Approximate values from a learned model for real and hypothetical materials (not calculations)

double perovskite Ba2InSbO6, F(O) by ML-r²SCAN with HSE06 band edges (remark: further charges may be stable) → (+1/0) defect level above the top of the valence band 2.59 eV
YV2O6(IO3) (space group Pbcm), Mo on V's site by ML-DD-RSH-CAM (remark: further charges may be stable) → (+1/0) defect level above the top of the valence band 3.20 eV
rock-salt MgO, Cr(Mg) by ML-r²SCAN with HSE06 band edges (remark: further charges may be stable) → (+1/0) defect level above the top of the valence band 4.25 eV
BaSr2Ti2O7 (space group Pmn21), Pr(Sr) by ML-r²SCAN with HSE06 band edges (remark: further charges may be stable; 4f levels left out) → (+1/0) defect level above the top of the valence band 3.52 eV